A machine-learned model estimated all of the following values to approximate the stated functional; they are not calculations or measurements. Some random noise has been added.

The entry for Ta(110) on HfO2(001) (baddeleyite structure) with 5.7 atoms/nm² of Cr trapped beneath the film (remark: not checked against measurements) records the estimated r2SCAN relaxed adhesion energy (work per area to split the interface, minimized over which surface keeps the impurity) as about 1.3 J/m².
Within estimated r2SCAN+rVV10, the relaxed film-substrate work of separation for Al3Sc(111) in contact with rhombohedral trifluoride-type AlF3(01-12) across an interface containing B at a dose of 9.7e14 cm^-2 (remark: this method failed a lab check: a work of adhesion's change between two substrates) comes to 0.57 J/m2.
The estimated r2SCAN value of the relaxed separation work for Pd(111) in contact with polar orthorhombic hafnia-type ZrO2(110) across an interface containing 8.1 N atoms per square nanometre (remark: not checked against measurements) is about 0.12 J/m2.
Turning to fluorite-type CeO2(110) covered first with 0.18 ML of C and then with Au(111) (remark: not checked against measurements), the estimated r2SCAN relaxed work of separation (cost per unit area of detaching the film, with the impurity on the more favourable face) amounts to 0.8 J/m².
The relaxed interfacial work of separation obtained with estimated r2SCAN+rVV10 for a film of Cu(111) on NaTaO3(010) (orthorhombic perovskite structure) with 5.6e14 C atoms per square centimetre at the interface (remark: this method failed a lab check: a work of adhesion's change between two substrates) is 0.5 J/m².
The work of separation after relaxation obtained with estimated r2SCAN+rVV10 for the NiAl(110)/Si-ended Ti3SiC2(0001) (312 MAX structure) interface with 6.7e14 atoms/cm² of S (remark: this method has passed no lab check, and failed one on pairs that react) is 1.1 J/m2.
With exchange and correlation described by estimated r2SCAN, the work of separation for In2O3(110) (bixbyite structure) coated with Au(001), with 5.5 Si atoms per square nanometre at the boundary (remark: not checked against measurements) is about 1.6 J/m2.
The estimated r2SCAN relaxed film-substrate work of separation for the Ag(111)/rock salt-type TiN(110) stack with a sheet density of 5.3e14 C atoms per cm² between the layers (remark: not checked against measurements) is 1.3 J/m².
For the V(110)/fluorite-type NiSi2(110) interface after the addition of 9.8 atoms/nm² of B (remark: not checked against measurements), the impurity-modified work of separation at the estimated r2SCAN level of theory is 3.3 J/m2.
Checked the estimated r2SCAN work of separation after relaxation for the Ba(110)/B-ended aluminium diboride-type VB2(0001) stack with 8.0 N atoms per square nanometre between the layers (remark: not checked against measurements) and got 1.51 J/m².
What does estimated r2SCAN give for the work of adhesion (energy per area to part the interface into relaxed surfaces, leaving the impurity where the energy is lower) of a layer of Mo(110) on a substrate of Y2Si2O7(110) (thortveitite structure) with 1.0e15 N atoms per square centimetre sandwiched between them (remark: not checked against measurements)? 1.1 J/m2.
In the case of CrB-type NbB(111) coated with RuAl(110), with an amount of O equivalent to 0.40 ML at the boundary (remark: not checked against measurements), the relaxed interfacial work of separation from estimated r2SCAN is 2.6 J/m².
Checked the estimated r2SCAN work of separation (relaxed, with the impurity staying on whichever surface gives the lower energy) for Sb(0001) in contact with C-ended W2C(110) (ζ-Fe2N structure) across an interface containing 7.5 atoms of S per square nanometre (remark: not checked against measurements) and got about 0.07 J/m2.
If estimated r2SCAN+rVV10 is used for Ag(111) on Hf-ended HfB2(0001) (aluminium diboride structure) with 8.4e14 N atoms per square centimetre where the two meet (remark: this method has passed no lab check, and failed one on pairs that react), the resulting relaxed work of adhesion is 1.4 J/m².
When the Ru(0001)/Sr-ended orthorhombic perovskite-type SrSnO3(010) interface after the addition of H impurities at 1.0e15 cm⁻² (remark: not checked against measurements) is treated with estimated r2SCAN, the work of separation (relaxed separated slabs minus the joined interface, per unit area, with the impurity on its preferred side) is 0.8 J/m².
Property: relaxed separation work; system: the Co(0001)-on-Ta2O5(100) (B-type pentoxide structure) interface carrying 2.5e14 atoms/cm² of B (remark: not checked against measurements); estimated r2SCAN value: 1.33 J/m².
[estimated r2SCAN+rVV10] The relaxed interfacial work of separation for Ru(0001) on BaO-ended cubic perovskite-type BaZrO3(001) with 13.3 atoms of H per square nanometre between them (remark: this method failed a lab check: a work of adhesion's change between two substrates) is 1.0 J/m².
As for Au(001) on MgO(001) (rock salt structure) with 5.1 atoms of B per square nanometre where the two meet (remark: this method failed a lab check: a work of adhesion's change between two substrates), the interfacial work of separation with estimated r2SCAN+rVV10 comes out at 1.0 J/m2.
